Estimates from a network trained on simulations for real and hypothetical materials

ML-r²SCAN run on KLa3F10 (Fm-3m) finished: highest polar LO phonon frequency = 454 cm^-1